LuCoO$_4$ [P2$_1$/c] by ML-r²SCAN and HSE06 → total infrared intensity 5102 km/mol
K$_3$Li$_3$Ag$_6$S$_4$O$_2$ [C2/m] by ML-r2SCAN → total infrared intensity 5377 km/mol
Cs$_3$Rh(NO$_2$)$_6$ [R$\bar{3}$m] by ML-r2SCAN → total infrared intensity 7433 km/mol
ZnAl$_3$GeN$_5$ [P1] by ML-r2SCAN → total infrared intensity 9957 km/mol
CsNiBr3 [P63/mmc] by ML-r²SCAN+U+rVV10 and HSE06 → total infrared intensity 321 km/mol
Sn4B8Pd4S3O21 [C2] by ML-r2SCAN → total infrared intensity 31281 km/mol
Si(SO4)2 [C2/m] by ML-r2SCAN → total infrared intensity 8039 km/mol
MgCo$_3$Te$_4$ [P$\bar{4}$m2] by ML-r²SCAN+rVV10 and PBEsol+U → total infrared intensity 995 km/mol